Machine-learning estimates, not calculations

B on C's site next to interstitial N in 4H-SiC (P63mc) was studied in ML-predicted DFT-HSE06, where its binding energy of the complex (> 0 is attractive) for B_C× + Nᵢ• ⇌ (B_C-Nᵢ)• equals 2.57 eV.
The W_Al-v_Al complex in sapphire (aluminum(III) oxide) was studied in ML-estimated DFT-HSE06, where its binding energy of the complex (> 0 is attractive) for W_Al× + v_Al′′′ ⇌ (W_Al-v_Al)′′′ equals 0.43 eV.
The In_C-P_C complex in cubic carbon (Fd3̄m, #227) was studied in surrogate DFT-HSE06, where its binding energy of the complex (> 0 is attractive) for In_C× + P_C• ⇌ (In_C-P_C)• equals -0.9 eV.
Within ML-DFT-HSE06, the As_N-Y_Ga complex in gallium mononitride (remark: shallow levels aren't counted) is found to have an E_CBM - E(+4/+2) of 3.18 eV.
The As_O-Hᵢ complex in monoclinic hafnium(IV) oxide (P2₁/c, #14) was studied in ML-predicted DFT-HSE06, where its binding energy of the complex (> 0 is attractive) for As_O••••• + Hᵢ• ⇌ (As_O-Hᵢ)•••••• equals -0.74 eV.
Within ML-estimated DFT-HSE06, the Be_Zr-Ta_Hf complex in monoclinic ordered Hf₀.₅Zr₀.₅O₂ (Pc, #7) (long-range-ordered alloy) is found to have a binding energy of the complex (> 0 is attractive) for neutral pair from neutral constituents of 3.92 eV.
C on O's site next to Y on Ga's site in β-Ga2O3 (C2/m) was studied in ML-estimated DFT-HSE06, where its binding energy of the complex (> 0 is attractive) for neutral pair from neutral constituents equals -0.67 eV.
Within surrogate DFT-HSE06, the Ca_Si-v_O complex in quartz (silicon(IV) oxide) (P3₂21, #154) is found to have a binding energy of the complex (> 0 is attractive) for Ca_Si′′ + v_O× ⇌ (Ca_Si-v_O)′′ of 0.92 eV.
Within ML-estimated DFT-HSE06, the Ge_Si-Niᵢ complex in elemental silicon is found to have a binding energy of the complex (> 0 is attractive) for neutral pair from neutral constituents of -0.07 eV.
Within estimated DFT-HSE06, the Zn_Zr-Oᵢ complex in baddeleyite (zirconium(IV) oxide) (remark: shallow levels aren't counted) is found to have an E(−2/−4) - E_VBM of 2.91 eV.
The Te_As-Kᵢ complex in gallium monoarsenide was studied in estimated DFT-HSE06 (remark: shallow levels aren't counted), where its E(+2/0) - E_VBM equals 1.29 eV.
The Cuᵢ-Oᵢ complex in bixbyite diindium trioxide (Ia3̄, #206) was studied in surrogate DFT-HSE06 (remark: shallow levels aren't counted), where its acceptor ionization energy (0/−1) equals 2.38 eV.
The Se_O-Hᵢ complex in sinoite (disilicon dinitride oxide) was studied in ML-estimated DFT-HSE06, where its binding energy of the complex (> 0 is attractive) for neutral pair from neutral constituents equals 0.32 eV.
The C_B-Ga_B complex in cubic boron nitride (F4̄3m, #216) was studied in ML-estimated DFT-HSE06, where its binding energy of the complex (> 0 is attractive) for neutral pair from neutral constituents equals 0.59 eV.
Within ML-estimated DFT-HSE06, Sn on Si's site next to a vacancy of Ge in zinc-blende SiGe (F-43m) (an ordered alloy) is found to have a binding energy of the complex (> 0 is attractive) for Sn_Si× + v_Ge′′ ⇌ (Sn_Si-v_Ge)′′ of 1.3 eV.
The C_O-Ta_Zn complex in zinc monoxide was studied in ML-DFT-HSE06 (remark: shallow levels aren't counted), where its E(+3/+2) - E_VBM equals 0.47 eV.